Product: PbNiLu
ML-estimated lattice component of the thermal conductivity: 4.98 W/(m K)